# A fitted model's guesses (not first-principles results)

We ran ML-DFT (r2SCAN) on SiSeO (P1) and found that its incompressibility is 17.6 GPa.
We ran ML-hybrid DFT (HSE06) on Gd14Mg17TeO41 (Fmm2) and found that its high-frequency relative permittivity is 3.53.
We ran ML-DFT (r2SCAN) on the Ti3Ga2Pt3 (10-10) surface (P-62m) and found that its specific surface energy is 1.84 J/m^2.
We ran ML-DFT (r2SCAN) on the CaGdCuSe2S (1 3 0) surface (Cmcm) and found that its specific surface energy is 0.49 J/m^2.
When CdSO4 (Cmcm) (at 300 K) is calculated with ML-DFT (r2SCAN), the isotope-pure lattice thermal conductivity (LTC) is 2.12 W/(m K).
When (In2O3)0.447(SnO2)0.439(Al2O3)0.068(HfO2)0.045 glass is calculated with ML-r2SCAN+rVV10 (remark: a learned potential made the glass), the gravimetric density is 6.63 g/cm^3.
When hexagonal InGaO3(0001) on cubic ScN(100) is calculated with ML-r2SCAN+rVV10 with HSE06 band edges, the VBO (film relative to the substrate) is -3.08 eV.
We ran ML-optB86b-vdW on GaSrSe (R-3m) and found that its heat of formation is -1.30 eV per atom.
We ran ML-r2SCAN with HSE06 band edges on the interface between InBi and AlN(0001) (remark: this method failed a lab check) and found that its Schottky barrier to the conduction band is 2.02 eV.
We ran ML-DFT (r2SCAN) on SnO2–ZnO–In2O3 glass (78.1 mol% SnO2, 15 mol% ZnO, 7 mol% In2O3) (remark: a learned potential made the glass) and found that its static k value is 14.9.
We ran ML-DFT (r2SCAN) on the interface between AuCu and Si(111), with Te segregated at the interface and found that its energy per unit interface area is 0.70 J/m^2.
We ran ML-DFT (r2SCAN) on Ir at infinite dilution in Pd (Fd-3m) and found that its solution energy relative to the elemental solute is 0.46 eV.
We ran ML-r2SCAN with HSE06 band edges on the point defect In_Te in In4SnTe4 (I-4) (remark: further charges may be stable) and found that its donor level (+/0) above Ev is 0.72 eV.
When the (131) surface of In5Sn (Cmmm) is calculated with ML-r2SCAN+rVV10, the work function φ is 4.04 eV.
We ran ML-DFT (r2SCAN) on Y3Ga5TiO14 (I4mm) and found that its conduction-band effective mass is 1.33 mₑ.
When the (110) surface of ZnGeP2 (I-42d) is calculated with ML-RPBE, the energy of oxygen adsorption with the revised Perdew–Burke–Ernzerhof (RPBE) functional is 0.57 eV.